Task: estimate the ML-r²SCAN+rVV10 result for melt-quenched amorphous Si₀.₅₉B₀.₃₃Al₀.₀₈O₁.₂₄N₀.₃₇ (remark: a learned potential made the glass).
Answer: formation energy per atom (E_form) -2.35 eV/atom

Task: estimate the ML-r²SCAN+rVV10 result for melt-quenched amorphous Ta₇₈Cr₆H₁₆ (at.%, 2.250 g/cm3) (remark: a learned potential made the glass).
Answer: formation energy per atom (E_form) 0.22 eV/atom

Task: estimate the ML-r²SCAN+rVV10 result for amorphous C42B32Si26 at 1.973 g/cm³ (remark: a learned potential made the glass).
Answer: formation energy per atom (E_form) 0.36 eV/atom

Q: What does ML-r²SCAN+rVV10 give for melt-quenched amorphous Zr₀.₆₇Hf₀.₃₃O₁.₅₆N₀.₃ (remark: a learned potential made the glass)?
A: The formation energy per atom (E_form) is -3.34 eV/atom.

Q: What does ML-r²SCAN+rVV10 give for melt-quenched amorphous SnO₂–BaO–TeO₂–In₂O₃ (44.3 mol% SnO₂, 30.3 mol% BaO, 17.3 mol% TeO₂, 8.1 mol% In₂O₃) (remark: a learned potential made the glass)?
A: The formation energy per atom (E_form) is -2.01 eV/atom.

Q: What does ML-r²SCAN+rVV10 give for melt-quenched amorphous Na₁₆B₁₂Se₃₇S₃₅ (at.%) (remark: a learned potential made the glass)?
A: The formation energy per atom (E_form) is -0.32 eV/atom.

Task: estimate the ML-r²SCAN+rVV10 result for melt-quenched amorphous La₀.₆₇Al₀.₃₃O₀.₇₈N₀.₄₈ (remark: a learned potential made the glass).
Answer: formation energy per atom (E_form) -2.70 eV/atom

Task: estimate the ML-r²SCAN+rVV10 result for melt-quenched amorphous ZnO–In₂O₃–Al₂O₃ (80.2 mol% ZnO, 15 mol% In₂O₃, 4.8 mol% Al₂O₃) (remark: a learned potential made the glass).
Answer: formation energy per atom (E_form) -1.75 eV/atom

Q: What does ML-r²SCAN+rVV10 give for melt-quenched amorphous Zr₁₉Ge₁₆Sb₂₅Se₄₀ (at.%) (remark: a learned potential made the glass)?
A: The formation energy per atom (E_form) is -0.50 eV/atom.

Task: estimate the ML-r²SCAN+rVV10 result for melt-quenched amorphous ZnO–Al₂O₃–In₂O₃–SiO₂ (45.3 mol% ZnO, 18 mol% Al₂O₃, 15.3 mol% In₂O₃, 21.3 mol% SiO₂) (remark: a learned potential made the glass).
Answer: formation energy per atom (E_form) -2.34 eV/atom

Task: estimate the ML-DFT-r2SCAN result for a-Zr₆₃Si₂₂P₁₅ (at.%) (remark: a learned potential made the glass).
Answer: formation energy per atom (E_form) -0.79 eV/atom

Task: estimate the ML-r²SCAN+rVV10 result for amorphous Al37Si34Ni29 oxide (remark: a learned potential made the glass).
Answer: formation energy per atom (E_form) -2.78 eV/atom

Task: estimate the ML-r²SCAN+rVV10 result for melt-quenched amorphous La₂O₃–Al₂O₃–ZrO₂ (74 mol% La₂O₃, 18.3 mol% Al₂O₃, 7.7 mol% ZrO₂) (remark: a learned potential made the glass).
Answer: formation energy per atom (E_form) -3.62 eV/atom

Q: What does ML-r²SCAN+rVV10 give for melt-quenched amorphous SiO₂–La₂O₃–Y₂O₃–B₂O₃ (78 mol% SiO₂, 9.1 mol% La₂O₃, 8.5 mol% Y₂O₃, 4.3 mol% B₂O₃) (remark: a learned potential made the glass)?
A: The formation energy per atom (E_form) is -3.19 eV/atom.

Q: What does ML-r²SCAN+rVV10 give for melt-quenched amorphous Se₇₀Ga₂₀In₁₀ (remark: a learned potential made the glass)?
A: The formation energy per atom (E_form) is -0.41 eV/atom.

Q: What does ML-r²SCAN+rVV10 give for amorphous Hf76Ba20La4 oxide (remark: a learned potential made the glass)?
A: The formation energy per atom (E_form) is -3.68 eV/atom.

Task: estimate the ML-r²SCAN+rVV10 result for melt-quenched amorphous Si₂₂As₉S₆₉ (at.%) (remark: a learned potential made the glass).
Answer: formation energy per atom (E_form) -0.44 eV/atom

Q: What does ML-r²SCAN+rVV10 give for melt-quenched amorphous Hf₆₉Ge₂₈Se₃ (at.%) (remark: a learned potential made the glass)?
A: The formation energy per atom (E_form) is -0.44 eV/atom.

Q: What does ML-r²SCAN+rVV10 give for melt-quenched amorphous GeO₂–TeO₂–ZrO₂–Al₂O₃ (59.5 mol% GeO₂, 25.6 mol% TeO₂, 12.3 mol% ZrO₂, 2.6 mol% Al₂O₃) (remark: a learned potential made the glass)?
A: The formation energy per atom (E_form) is -1.84 eV/atom.

Task: estimate the ML-r²SCAN+rVV10 result for melt-quenched amorphous Sc₂O₃–Ta₂O₅ (79 mol% Sc₂O₃, 21 mol% Ta₂O₅) (remark: a learned potential made the glass).
Answer: formation energy per atom (E_form) -3.62 eV/atom

Q: What does ML-DFT-r2SCAN give for a-Ni₇₁Si₈B₁₂P₉ (at.%) (remark: a learned potential made the glass)?
A: The formation energy per atom (E_form) is -0.27 eV/atom.

Q: What does ML-r²SCAN+rVV10 give for melt-quenched amorphous Zr₂₃Si₁₄O₁₄H₄₉ (at.%, 2.254 g/cm3) (remark: a learned potential made the glass)?
A: The formation energy per atom (E_form) is -0.95 eV/atom.

Q: What does ML-r²SCAN+rVV10 give for melt-quenched amorphous SiO₂–GeO₂–CaO (56 mol% SiO₂, 32 mol% GeO₂, 12 mol% CaO) (remark: a learned potential made the glass)?
A: The formation energy per atom (E_form) is -2.60 eV/atom.

Task: estimate the ML-DFT-r2SCAN result for melt-quenched amorphous Ni₆₂B₂₀N₁₈ (at.%) (remark: a learned potential made the glass).
Answer: formation energy per atom (E_form) -0.04 eV/atom